# Values estimated by a neural network for possibly hypothetical materials

Crystal; Space group; Method; Interband ε2 (1.25 eV)
La2Ni3ZnP4; P-4m2, tetragonal; ML-r2SCAN; 20
Y2HfBi3Ru; P-1, triclinic; ML-r2SCAN; 21
Pa2Al7Be; P-4m2, tetragonal; ML-r2SCAN; 38
Ac2PTe; R-3m; ML-r2SCAN; 1.7
Al12Co10IrRh; P42/mcm; ML-r2SCAN; 23
Mg3Ni2B; Fd-3m; ML-r2SCAN; 31
Sc8Ag2In; C2/m, monoclinic; ML-r2SCAN; 30
Ni8Ir2Ga; C2/m, monoclinic; ML-r2SCAN; 50
CuNi15Ge4; P4/mmm, tetragonal; ML-r2SCAN; 60
TlTi5S8; C2/m, monoclinic; ML-r2SCAN; 12
SrTiBi2; R-3m; ML-r2SCAN+rVV10; 20
Ti3Pt4Si; P4/mmm, tetragonal; ML-r2SCAN; 31